1. In(101)/Mo-terminated SrMoO₃(001) (cubic perovskite type) interface: ML-r2SCAN+rVV10 (remark: this method failed a lab check) equilibrium wetting angle θeq 2 °
2. In(101)/Si-terminated La₂SiO₅(010) (X1 oxyorthosilicate type) interface: ML-r2SCAN+rVV10 (remark: this method failed a lab check) equilibrium wetting angle θeq 87 °
3. Ba(110)/B-terminated ScB₂(11−21) (aluminium diboride type) interface: ML-r2SCAN+rVV10 (remark: this method failed a lab check) equilibrium wetting angle θeq 0 °
4. Au(111) on Al-ended V2AlC(0001) (211 MAX structure): ML-r2SCAN+rVV10 (remark: this method failed a lab check) equilibrium wetting angle θeq 1 °
5. Sn(100)/CoSi(001) (FeSi type) interface: ML-r2SCAN+rVV10 (remark: this method failed a lab check) equilibrium wetting angle θeq 1 °
6. Sb(0001)/HfSi₂(111) (C49 type) interface: ML-r2SCAN+rVV10 (remark: this method failed a lab check) equilibrium wetting angle θeq 0 °
7. W(110)/Sr-terminated SrHfO₃(101) (orthorhombic perovskite type) interface: ML-r2SCAN+rVV10 (remark: this method failed a lab check) equilibrium wetting angle θeq 133 °
8. Ag(111)/BaF₂(111) (fluorite type) interface: ML-r2SCAN+rVV10 (remark: this method failed a lab check) equilibrium wetting angle θeq 131 °
9. Ag(001)/PdSi(011) (MnP type) interface: ML-r2SCAN+rVV10 (remark: this method failed a lab check) equilibrium wetting angle θeq 49 °
10. AgMg(110)/SrO(001) (rock salt type) interface: ML-r2SCAN+rVV10 (remark: this method failed a lab check) equilibrium wetting angle θeq 108 °
11. Cd(0001) on Ti5Si3(10−10) (Mn5Si3 structure): ML-r2SCAN+rVV10 (remark: this method failed a lab check) equilibrium wetting angle θeq 0 °
12. Mg(0001)/CdF₂(110) (fluorite type) interface: ML-r2SCAN+rVV10 (remark: this method failed a lab check) equilibrium wetting angle θeq 23 °